Estimates, from a fitted model

For each compound: ML-estimated lattice constant c [Å]; ML-estimated α_L [×10⁻⁶ K⁻¹]
Ti<sub>5.064</sub>Si<sub>2.464</sub>Ga<sub>0.354</sub>Al<sub>0.118</sub> (#193) 5.54 10.5
barium holmium manganese sulfide (Ba<sub>5</sub>Ho<sub>8</sub>Mn<sub>4</sub>S<sub>21</sub>) (#87) 9.53 13.4
HfSeO (P-3m1) 6.10 8.3
HoCuAl0.05In4.95 (P4/mmm) 9.56 18.2
B<sub>2</sub>Pb<sub>2</sub>Se<sub>5</sub> (#92) 10.51 16.2
B<sub>3</sub>CsH<sub>12</sub>Zn (#146) 9.62 31.6
Ca5CdSi9Pb9O33 (P-6) 7.11 10.3
K2Ni6O7 (P42nm) 8.40 17.0
K<sub>2</sub>PdBr<sub>0.74</sub>Cl<sub>3.26</sub> (#123) 4.123 43.7
K2Mo2SiO8F2 (I41/amd) 9.29 22.2
BaDyEuCuO5 (P4mm) 8.48 11.3
La2CdGe2 (P4/mbm) 4.737 13.5
C<sub>4</sub>Cs<sub>2</sub>FO<sub>10</sub>Sc (#87) 9.72 19.4
La2N (I4/mmm) 13.57 9.7
LaCu<sub>2.2</sub>Si<sub>0.7</sub>Ge<sub>1.3</sub> (#139) 10.34 14.1
TmIn<sub>0.03</sub>Al<sub>2.97</sub>B<sub>4</sub>O<sub>12</sub> (#155) 7.61 6.2